According to ML-HSE06, melt-quenched amorphous Ge₈S₄₇Se₃₀Si₁₅ (remark: a learned potential made the glass) has a predicted band gap excluding tail states of 2.95 eV.
At the ML-HSE06 level, melt-quenched amorphous Si₀.₆₂Y₀.₂₂Sc₀.₁Ti₀.₀₆O₁.₈₄ (remark: a learned potential made the glass) shows a predicted band gap including tail states of 5.00 eV.
According to ML-HSE06, melt-quenched amorphous Ge₁₁Sb₁₄Te₇₅ (remark: a learned potential made the glass) has a predicted band gap excluding tail states of 1.16 eV.
According to ML-HSE06, amorphous Se71Sr22Al7 oxide (remark: a learned potential made the glass) has a predicted band gap including tail states of 4.42 eV.
At the ML-r2SCAN level, melt-quenched amorphous Si₀.₅₅La₀.₃₄Y₀.₁₁O₁.₇₇₅ (remark: a learned potential made the glass) shows a predicted band gap including tail states of 4.59 eV.
According to ML-HSE06, melt-quenched amorphous Si₀.₉₈Al₀.₀₂OxNy (N/(N+O) = 0.06) (remark: a learned potential made the glass) has a predicted band gap including tail states of 5.51 eV.
According to ML-r2SCAN+D3, amorphous As14Ga12Ge9Se65 (remark: a learned potential made the glass) has a predicted band gap excluding tail states of 1.65 eV.
According to ML-HSE06, amorphous Si72La28 oxide (remark: a learned potential made the glass) has a predicted band gap including tail states of 5.81 eV.
At the ML-r2SCAN+D3 level, melt-quenched amorphous Ge₁₀S₆₄Sb₂₆ (remark: a learned potential made the glass) shows a predicted band gap excluding tail states of 2.05 eV.
According to ML-HSE06, melt-quenched amorphous Si₀.₆₉Ta₀.₃₁O₂.₁₅₅ (remark: a learned potential made the glass) has a predicted band gap including tail states of 5.31 eV.
According to ML-HSE06, melt-quenched amorphous Al₀.₅₉Ga₀.₄₁O₁.₅ (remark: a learned potential made the glass) has a predicted band gap including tail states of 4.66 eV.
At the ML-r2SCAN level, melt-quenched amorphous Y₀.₅₅Si₀.₄Sc₀.₀₅O₁.₇ (remark: a learned potential made the glass) shows a predicted band gap including tail states of 4.54 eV.
At the ML-r2SCAN level, melt-quenched amorphous La₀.₃₆Al₀.₃₄Si₀.₃O₁.₆₅ (remark: a learned potential made the glass) shows a predicted band gap including tail states of 4.36 eV.
According to ML-HSE06, amorphous Ge18As39Sb7Se36 (remark: a learned potential made the glass) has a predicted band gap excluding tail states of 1.80 eV.
At the ML-HSE06 level, amorphous As46Al43La11 oxide (remark: a learned potential made the glass) shows a predicted band gap including tail states of 4.96 eV.
At the ML-HSE06 level, amorphous Al43Te34Sc23 oxide (remark: a learned potential made the glass) shows a predicted band gap including tail states of 4.17 eV.
At the ML-r2SCAN level, melt-quenched amorphous Te₀.₇₄Mg₀.₂₆O₁.₇₄ (remark: a learned potential made the glass) shows a predicted band gap including tail states of 2.44 eV.
At the ML-r2SCAN+D3 level, melt-quenched amorphous As₄₈Sb₂₂Se₃₀ (remark: a learned potential made the glass) shows a predicted band gap excluding tail states of 1.27 eV.
According to ML-r2SCAN+D3, melt-quenched amorphous As₂₂Sb₆Se₇₂ (remark: a learned potential made the glass) has a predicted band gap excluding tail states of 1.49 eV.
At the ML-HSE06 level, melt-quenched amorphous Si₀.₈₁Sc₀.₁₉O₁.₉₀₅ (remark: a learned potential made the glass) shows a predicted band gap including tail states of 5.79 eV.
According to ML-HSE06, amorphous Ta47Y37Ge16 oxide (remark: a learned potential made the glass) has a predicted band gap including tail states of 4.92 eV.
At the ML-HSE06 level, melt-quenched amorphous Ge₁₇S₅₄Se₂₂Si₇ (remark: a learned potential made the glass) shows a predicted band gap excluding tail states of 2.94 eV.
According to ML-HSE06, melt-quenched amorphous Ge₄₀S₁₃Se₄₇ (remark: a learned potential made the glass) has a predicted band gap excluding tail states of 2.17 eV.
According to ML-HSE06, melt-quenched amorphous Ga₀.₈₂Y₀.₁Ti₀.₀₈OxNy (N/(N+O) = 0.3) (remark: a learned potential made the glass) has a predicted band gap including tail states of 3.35 eV.
According to ML-HSE06, amorphous Ir48Si42Ti10 oxide (remark: a learned potential made the glass) has a predicted band gap including tail states of 3.95 eV.
At the ML-r2SCAN level, melt-quenched amorphous Si₀.₈₈Y₀.₁₂OxNy (N/(N+O) = 0.18) (remark: a learned potential made the glass) shows a predicted band gap including tail states of 3.81 eV.
At the ML-r2SCAN level, melt-quenched amorphous Si₀.₅₈Al₀.₄₂OxNy (N/(N+O) = 0.28) (remark: a learned potential made the glass) shows a predicted band gap including tail states of 3.66 eV.
According to ML-r2SCAN, melt-quenched amorphous Al₀.₉₇Mg₀.₀₃OxNy (N/(N+O) = 0.08) (remark: a learned potential made the glass) has a predicted band gap including tail states of 3.49 eV.
According to ML-HSE06, melt-quenched amorphous Se₈₇Si₁₃ (remark: a learned potential made the glass) has a predicted band gap excluding tail states of 2.41 eV.
According to ML-r2SCAN, melt-quenched amorphous Al₀.₄₉Sc₀.₂₅Si₀.₁₅La₀.₁₁O₁.₅₇₅ (remark: a learned potential made the glass) has a predicted band gap including tail states of 4.24 eV.
At the ML-HSE06 level, melt-quenched amorphous As₁₉Ge₈Sb₁₀Se₆₃ (remark: a learned potential made the glass) shows a predicted band gap excluding tail states of 2.20 eV.
At the ML-HSE06 level, melt-quenched amorphous Ge₄S₈Se₆₈Si₂₀ (remark: a learned potential made the glass) shows a predicted band gap excluding tail states of 2.65 eV.